Learned estimates of DFT results (not calculations):

crystal  space group  theory  result
Al1 Ca3 N2 S2 Ti1  C2/m  ML-r2SCAN meta-GGA  mean linear CTE at 300 K 11 10⁻⁶/K
B1 K3 P2  P4/mbm  ML-r²SCAN, quasi-harmonic to first order  direction-averaged linear expansion coefficient αL(300 K) computed with the r2SCAN functional 28 10⁻⁶/K
Au8 Mg2 Pd23 Pt18 Sb3  Pm  ML-r2SCAN meta-GGA  mean linear CTE at 300 K 11 10⁻⁶/K
CrGa4Ge  Pnnm  ML-r2SCAN meta-GGA  mean linear CTE at 300 K 18 10⁻⁶/K
P7 Rh3  Im-3m  ML-r2SCAN meta-GGA  mean linear CTE at 300 K 7 10⁻⁶/K
Al6 H2 Na8 O27 Si6  P1  ML-r2SCAN meta-GGA  mean linear CTE at 300 K 7 10⁻⁶/K
Ba1 Mg2 Si4  R-3  ML-r²SCAN, quasi-harmonic to first order  direction-averaged linear expansion coefficient αL(300 K) computed with the r2SCAN functional 11 10⁻⁶/K
Bi2 Ta1 Ti5  P4/mmm  ML-r²SCAN, quasi-harmonic to first order  direction-averaged linear expansion coefficient αL(300 K) computed with the r2SCAN functional 9 10⁻⁶/K
Nb4 O6 Sr1  P4/mmm  ML-r2SCAN meta-GGA  mean linear CTE at 300 K 7 10⁻⁶/K
Fe2La21B6  Fm-3m  ML-r2SCAN meta-GGA  mean linear CTE at 300 K 11 10⁻⁶/K
Cd2O3  P21/c  ML-r2SCAN meta-GGA  mean linear CTE at 300 K 9 10⁻⁶/K
CdAl2S4  Cmcm  ML-r²SCAN, quasi-harmonic to first order  direction-averaged linear expansion coefficient αL(300 K) computed with the r2SCAN functional 8 10⁻⁶/K